Machine-learning estimates, not calculations

monoclinic Nb2Se(001) on tetragonal BaAl2Te4(100) was studied in ML-estimated r²SCAN+rVV10 (remark: this method failed a lab check: work of separation), where its work per unit area to separate the interface into two free surfaces equals 0.37 J/m². Within ML-estimated r²SCAN+rVV10, hexagonal LiPd(10-10) on monoclinic TaON(100) (remark: this method failed a lab check: work of separation) is found to have a work per unit area to separate the interface into two free surfaces of 1.55 J/m². Within ML-estimated r²SCAN+rVV10, cubic FeCo(110) on cubic Laves phase ScNi2(100) is found to have a work per unit area to separate the interface into two free surfaces of 4 J/m². the Mo-terminated MoB2(0001) (rhombohedral MoB2 structure)/Re(0001) interface was studied in ML-estimated r²SCAN+rVV10 (remark: this method has passed no lab check, and failed one on pairs that react), where its reversible work per unit area to separate the interface into two free surfaces equals 5.22 J/m².